Estimated by a model fitted to DFT

compound	symmetry	system	functional	remark	result
α-quartz SiO2	P3_221	Sn substitutional on Si next to a Na substitutional on Si (SnSi–NaSi)	ML-predicted HSE06	-	binding energy (positive if they attract) (Na_Si(-1) + Sn_Si(0) → Na_Si–Sn_Si(-1)) 1.01 eV
monoclinic ZrO2	-	K in an interstitial position next to a Be substitutional on Zr (K_i–Be_Zr)	surrogate HSE06	-	binding energy (positive if they attract) (between neutral defects) 5.03 eV
zinc-blende InP	F-43m	Y on In's site next to interstitial O	ML-estimated HSE06	-	binding energy (positive if they attract) (Y_In(0) + O_i(0) → Y_In–O_i(0)) 0.32 eV
rutile SnO2	P42/mnm	Cd on Sn's site next to Ge on Sn's site	ML-estimated HSE06	-	binding energy (positive if they attract) (Fermi level at the conduction band's bottom) 0.16 eV
orthorhombic HfO2 (hafnium oxide)	Pca2_1	W substitutional on Hf next to a Cd substitutional on Hf (WHf–CdHf)	ML-HSE06	-	binding energy (positive if they attract) (Cd_Hf(-2) + W_Hf(-3) → Cd_Hf–W_Hf(-5)) -0.63 eV
cubic BN	F-43m	Cr in an interstitial position next to Co in an interstitial position (Cr_i–Co_i)	ML-HSE06	-	binding energy (positive if they attract) (Fermi level at the conduction band's bottom) 1.41 eV
diamond cubic Si	Fd-3m	interstitial Cr next to interstitial Fe	ML-HSE06	-	binding energy (positive if they attract) (Cr_i(0) + Fe_i(0) → Cr_i–Fe_i(0)) 0.56 eV
alpha-Al2O3	R-3c	Ta substitutional on Al next to a Nb substitutional on Al (TaAl–NbAl)	ML-HSE06	shallow levels aren't counted	transition level above valence band (0/-1) 6.69 eV